Rough figures, taken from calculations and perturbed at random

approximate HSE06 run on wurtzite GaN [P63mc], substitutional Mg on the Ga site immediately neighbouring substitutional C on the N site finished: charge transition level (+4/+2) below the conduction band minimum = 2 eV
approximate HSE06 run on polar orthorhombic HfO2, lanthanum in place of one hafnium atom paired with nitrogen substituting for oxygen finished: binding energy (positive if they attract) (La_Hf(-1) + N_O(-1) → La_Hf–N_O(-2)) = -0.64 eV
approximate HSE06 run on rutile GeO2, vacancy of O next to interstitial H (remark: the atom fills the vacancy) finished: complex binding energy with E_F at the conduction band's bottom = 0.94 eV
approximate HSE06 run on 3C-SiC [F-43m], substitutional Al on the Si site paired with Al substituting for Si at nearest-neighbour distance (remark: Al_Si(0) may not be converged) finished: binding energy of the pair in charge state -1 = -0.17 eV